Q: What does ML-DFT (r2SCAN) give for B0.95N0.05 glass (ρ = 1.890 g/cm³) (remark: a learned potential made the glass)?
A: The static dielectric constant is 13.0.

Q: What does ML-r2SCAN with HSE06 band edges give for Sn on Sb's site in ScNiSb in F-43m (in the growth that favours it most) (remark: further charges may be stable)?
A: The formation energy with Fermi level in mid gap is -0.27 eV.